These calculated values have been blurred a little, so none is exact.

Note that the approximate r²SCAN Q (diffusion) for vacancy-mediated Zn diffusion on the Au sublattice in fcc Au is 0.45 eV.
We report the approximate r²SCAN Q (diffusion) for vacancy-mediated Cu diffusion on the Al sublattice in fcc Al as about 1.44 eV.
[approximate r²SCAN] The Q (diffusion) for Re migration by the vacancy mechanism in Ti (P63/mmc, hcp, on Ti's site, paired with a vacancy of Ti) is 2.75 eV.
Applied to Mn migration by the vacancy mechanism in Pt (Fm-3m, fcc, on Pt's site, paired with a vacancy of Pt) (remark: In r2SCAN the guest polarises the host, so that the supercell has 16 Bohr magnetons at the lowest form, and 8 at the saddle), approximate r²SCAN gives the Q (diffusion) as 2.53 eV.
With approximate r²SCAN, the Q (diffusion) for vacancy-mediated Mo diffusion on the Rh sublattice in fcc Rh is about 3.94 eV.
Within approximate r²SCAN, the Q (diffusion) for vacancy-mediated Si diffusion on the Ru sublattice in hcp Ru comes to 4.82 eV.
If you need the Q (diffusion) for vacancy-mediated Ta diffusion on the Cu sublattice in fcc Cu, approximate r²SCAN gives about 2.0 eV.
For vacancy-mediated vanadium diffusion on the Au sublattice in fcc Au, the Q (diffusion) expected from approximate r²SCAN is about 1.3 eV.
For vacancy-mediated Ta diffusion on the Ni sublattice in fcc Ni, approximate r²SCAN gives the Q (diffusion) as 2.0 eV.
The approximate r²SCAN value of the Q (diffusion) for vacancy-mediated In diffusion on the Nb sublattice in bcc Nb is 3.39 eV.
Approximate r²SCAN Q (diffusion) for vacancy-mediated Ru diffusion on the Ir sublattice in fcc Ir: about 4.3 eV.
